Surrogate-model predictions

ML-hybrid DFT (HSE06) gives Sc on Si's site next to interstitial Si in 4H-SiC (P63mc) a binding energy (positive if they attract) (Sc_Si(-1) + Si_i(+1) → Sc_Si–Si_i(0)) of 1.1 eV.